Estimates, from a fitted model

Sr3Al0.15Ga0.85Sb3 features an ML-estimated band gap of 1.0 eV.

Na2SiIn2Se6 features an ML-estimated band gap of 2.6 eV.

CuS2Sn features an ML-estimated band gap of 1.8 eV.

LiTa0.15Nb0.85Al0.0024O3 features an ML-estimated band gap of 3.9 eV.